Machine-learning estimates (not first-principles results):

* CaZrO3(010) [Pnma]/MgAl2O4(100) [Fd-3m]: ML-r2SCAN+rVV10 (remark: this method failed a lab check) work of separation 2.60 J/m²